{"formula": "Pm-3m LuMg(100) on Fdd2 Sr3P4(110)", "xc": "ML-r²SCAN+rVV10", "minimum distance across the interface d_min [Å]": 2.60}